crystal; symmetry; theory; mean linear thermal expansion at 300 K by r2SCAN [10⁻⁶/K]
Hg4Te3Se; P-43m, No. 215; ML-r²SCAN+rVV10, quasi-harmonic to first order; 4.8